Estimated by a model fitted to DFT

crystal & symmetry & system & theory & result \\
\hline
hexagonal La2O3 & - & nearest-neighbor pair of a vacant O site and a Li atom occupying a La site & surrogate HSE06 & binding energy for Li_La(-2) + v_O(0) → Li_La–v_O(-2) 0.07 eV \\
α-SnO & - & F on O's site next to Hf on Sn's site & ML-estimated HSE06 & energy released by the reaction F_O(+1) + Hf_Sn(0) → F_O–Hf_Sn(+1) 0 eV \\
monoclinic ZrO2 & - & 1NN complex of the W_Zr substitutional defect with the Sr_Zr substitutional defect & ML-HSE06 & binding energy (positive if they attract) (between neutral defects) 4.99 eV \\
rhombohedral LaAlO3 & R-3c & Mg_La substitutional defect next to F at an interstitial site & estimated HSE06 & energy gain upon Mg_La(-1) + F_i(+1) → Mg_La–F_i(0) 1.26 eV \\
wurtzite GaN & P63mc & Nb replacing a Ga atom beside a F_N substitution & ML-HSE06 & fixed-charge binding energy for F_N(+2) + Nb_Ga(0) → F_N–Nb_Ga(+2) 0.51 eV \\
monoclinic HfO2 & - & Nb replacing a Hf atom paired with a Co_i interstitial & estimated HSE06 & binding energy (positive if they attract) (Nb_Hf(+1) + Co_i(+2) → Nb_Hf–Co_i(+3)) -0.43 eV \\
wurtzite AlN & - & oxygen atom at an interstitial site beside carbon replacing an aluminum atom & ML-HSE06 & binding energy for all-neutral constituents 2.86 eV \\
rutile GeO2 & - & one Cl atom in place of a host O atom in the first coordination shell of Li on the Ge sublattice & ML-predicted HSE06 & binding energy (positive if they attract) (Fermi level at the valence band's top) 1.11 eV \\
zinc-blende InP & - & interstitial Cr beside an In atom occupying a P site & surrogate HSE06 & binding energy (positive if they attract) (In_P(-1) + Cr_i(+1) → In_P–Cr_i(0)) 1.29 eV \\
α-Al2O3 & - & Hf on the Al sublattice adjacent to the Be interstitial & ML-estimated HSE06 & stabilization energy of the pair in Hf_Al(-1) + Be_i(0) → Hf_Al–Be_i(-1) 1.63 eV \\
3C-SiC & - & complex of a vacant Si site and Ag on the Si sublattice at nearest-neighbour separation & ML-HSE06 & binding energy with pair and constituents neutral 1.43 eV \\
InGaZnO4 & P2/m & La on In's site next to interstitial H, an ordered alloy & estimated HSE06 & binding energy (Fermi level at the conduction band's bottom) 0.2 eV \\
alpha-CaF2 & - & As_Ca substitutional defect next to C occupying one F site & surrogate HSE06 & association energy for As_Ca(+1) + C_F(+1) → As_Ca–C_F(+2) 3.49 eV \\
bixbyite Y2O3 & - & P in place of one Y atom paired with interstitial K & ML-HSE06 & neutral complex dissociation energy 1.6 eV \\
zinc-blende AlAs & F-43m & Ga in place of one Al atom paired with substitutional Ga on the Al sublattice & ML-HSE06 & binding energy (positive if they attract) (Fermi level at mid-gap) 0.01 eV \\
β-Ga2O3 & - & Ag_Ga-Fe_Ga complex & ML-estimated HSE06 & binding energy at E_F = the conduction band's bottom -0.31 eV \\
bulk 2H-WSe2 & - & vacancy on the W sublattice as a nearest neighbour of a single Be interstitial & ML-predicted HSE06 & stabilization energy of the pair in v_W(-2) + Be_i(0) → v_W–Be_i(-2) 2.7 eV \\
diamond & - & interstitial H next to interstitial Li & ML-HSE06 & binding energy with pair and constituents neutral 3.76 eV \\
bulk hexagonal BN & - & complex of substitutional B on the N site and La occupying one B site at nearest-neighbour separation & estimated HSE06 & complex binding energy, B_N(+1) + La_B(+2) → B_N–La_B(+3) 3.47 eV \\
SiGe, ordered as zinc blende (the real alloy is random) & - & N atom occupying a Si site next to Se in place of one Si atom & ML-estimated HSE06 & charge-conserving binding energy for N_Si(-1) + Se_Si(+1) → N_Si–Se_Si(0) 0.78 eV \\
ZB GaAs & - & Si in place of one As atom beside In replacing a Ga atom & ML-HSE06 & binding energy of the -1 complex -0.04 eV \\
bixbyite In2O3 & Ia-3 & Sr occupying one In site paired with a single I atom replacing O at nearest-neighbour distance & surrogate HSE06 & binding energy for E_F pinned at the conduction band's bottom 0.65 eV \\
wurtzite ZnO & P63mc & nearest-neighbour pair of the V_Zn defect and a single C atom replacing Zn & ML-HSE06 & binding energy in the neutral charge state 5.43 eV \\
germanium & - & Se_Ge-Be_i complex & estimated HSE06 & binding energy (positive if they attract) (Se_Ge(+2) + Be_i(0) → Se_Ge–Be_i(+2)) 0.74 eV \\
zircon (ZrSiO4) & - & Fe_i interstitial paired with a H_i interstitial & estimated HSE06 & reaction energy gain for Fe_i(0) + H_i(-1) → Fe_i–H_i(-1) 0.45 eV \\
2H-MoS2 & - & complex of substitutional Sc on the Mo sublattice and a Sc atom occupying a Mo site & ML-predicted HSE06 & Fermi-level-dependent binding energy at the conduction band's bottom -1.48 eV \\
cubic Sc2O3 & - & complex of a barium atom occupying a scandium site and interstitial nitrogen & ML-predicted HSE06 & binding energy of the complex formed via Ba_Sc(-1) + N_i(0) → Ba_Sc–N_i(-1) 0.44 eV \\
hafnon (HfSiO4) & - & silicon atom occupying a hafnium site beside a molybdenum atom occupying a silicon site & ML-HSE06 & binding energy of the +1 complex 0.77 eV \\
wurtzite BeO & P63mc & single Ti atom replacing Be paired with substitutional Sc on the Be site at nearest-neighbour distance & ML-predicted HSE06 & defect-pair binding energy for Sc_Be(-1) + Ti_Be(-1) → Sc_Be–Ti_Be(-2) 1.68 eV \\
α-quartz SiO2 & - & complex of F in place of one O atom and S on the O site & ML-HSE06 & energy released by the reaction F_O(+1) + S_O(+1) → F_O–S_O(+2) -0.47 eV \\
rutile SnO2 & P42/mnm & missing Sn atom next to interstitial C & estimated HSE06 & charge-conserving binding energy for v_Sn(0) + C_i(+2) → v_Sn–C_i(+2) 5.74 eV \\
diamond cubic Si & - & Sb_Si-Li_i complex & estimated HSE06 & binding energy (positive if they attract) (Sb_Si(+1) + Li_i(+1) + 2 e⁻ → Sb_Si–Li_i(0)) -0.1 eV \\